# Estimates from a network trained on simulations for real and hypothetical materials (not first-principles results)

formula & symmetry & case & functional & remark & result \\
\hline
Pd$_{5}$Ge$_{4}$ & R$\bar{3}$, #148 & - & ML-r2SCAN & - & enthalpy of formation -0.36 eV/atom \\
Sr$_{3}$OS$_{2}$ & P$\bar{3}$m1, #164 & - & ML-r2SCAN+rVV10 & without LO-TO splitting & maximum zone-center phonon frequency (no LO-TO splitting) 357 cm⁻¹ \\
BeGa$_{2}$Te$_{4}$ & I$\bar{4}$, #82 & - & ML-r2SCAN & - & r2SCAN electronic dielectric constant 8.9 \\
non-crystalline SbTeSe (atomic ratio Sb:Te:Se = 24:7:69) & - & - & ML-r2SCAN+D3 & a learned potential made the glass & estimated bandgap energy with band tails omitted 0.97 eV \\
CoNi & Pnma, #62 & (001) surface plane & ML-r2SCAN+rVV10 & - & WF 4.80 eV \\
a-SiO$_{2}$/(Be,Ge)O$_{x}$/a-HfO$_{2}$ (Be:Ge = 75:25 in the interlayer) & - & - & ML-r2SCAN & a learned potential made the glass; this method failed a lab check; the HfO2 is largely crystalline & ΔV$_{T}$ 0.133 V \\
LiTlBeF4 & P21/m & - & ML-r2SCAN+rVV10 & - & effective mass of holes 2.02 mₑ \\
NaInSeS & P3m1, #156 & - & ML-r2SCAN+rVV10 & - & rigidity modulus 14.6 GPa \\
C$_{12}$H$_{16}$Br$_{2}$N$_{2}$Ra$_{2}$O$_{7}$S$_{2}$ & C2, #5 & - & ML-r2SCAN+rVV10 & without LO-TO splitting & maximum zone-center phonon frequency (no LO-TO splitting) 3651 cm⁻¹ \\
ML WSSe (Se side down) in contact with NiSi$_{2}$(111) & - & - & ML-r2SCAN+rVV10 & - & unrelaxed W$_{sep}$ 0.36 J/m2 \\
Y3PtGa3 & C2/m & - & ML-r2SCAN & - & K$_{0}$ 86 GPa \\
ML HfS$_{2}$ in contact with CoSi$_{2}$(110) & - & - & ML-r2SCAN+rVV10 & - & unrelaxed W$_{sep}$ 0.53 J/m2 \\
non-crystalline Ta–Al–Si–Nb–O (19.9 at.% Ta, 5.8 at.% Al, 2.4 at.% Si, 2.4 at.% Nb and 69.4 at.% O) & - & - & ML-r2SCAN+rVV10 & a learned potential made the glass & Young's modulus E 88 GPa \\
La$_{0.5}$Y$_{0.5}$Al$_{0.25}$Ga$_{0.75}$O$_{3}$/PbGeO$_{3}$ heterostructure, (001) orientation, at the in-plane lattice constant of BaHf$_{0.5}$Ge$_{0.5}$O$_{3}$ & - & - & an ML model of a dielectric-dependent hybrid with spin–orbit coupling & this method failed a lab check & valence-band edge of La$_{0.5}$Y$_{0.5}$Al$_{0.25}$Ga$_{0.75}$O$_{3}$ above that of PbGeO$_{3}$ -0.86 eV \\
Cu4GaP10 & R3m & - & ML-r2SCAN & - & enthalpy of formation -0.15 eV/atom \\
TbTiVN$_{4}$ & Pna2$_{1}$, #33 & - & ML-r2SCAN+rVV10 & 4f levels left out & estimated bandgap 1.51 eV \\
chalcopyrite LiAlTe$_{2}$ & - & F$_{Te}$ defect & ML-r2SCAN+rVV10 with HSE06 band edges & further charges may be stable & trap level E$_{t}$ − E$_{v}$ (+/0) 1.57 eV \\
InGa$_{4}$Sb$_{5}$ & Imm2, #44 & Sn$_{In}$ defect & ML-r2SCAN+rVV10 with HSE06 band edges & further charges may be stable & trap level E$_{t}$ − E$_{v}$ (+/0) 0.66 eV \\
Sc$_{2}$SbP & R$\bar{3}$m, #166 & - & ML-r2SCAN & - & rigidity modulus 50 GPa \\
Sr$_{3}$ZrSn$_{8}$O$_{20}$ & Cmm2, #35 & (131) surface plane, from the bulk band edges & ML-HSE06 & - & ionisation energy 4.84 eV \\
Si$_{11}$Sb$_{7}$ & P2/m, #10 & - & ML-HSE06 & - & estimated bandgap 0.91 eV \\
Na$_{3}$TaTe$_{4}$ & P$\bar{4}$3m, #215 & v$_{Te}^{0}$ defect, Te-rich & ML-r2SCAN+rVV10 & - & ΔE$_{f}$ 3.20 eV \\
Nd$_{2}$Tm$_{3}$Sc$_{3}$S$_{12}$ & P2$_{1}$/m, #11 & - & ML-r2SCAN & - & effective mass of holes 0.77 mₑ \\
HfScSi & Cmmm, #65 & - & ML-r2SCAN & - & K$_{0}$ 109 GPa \\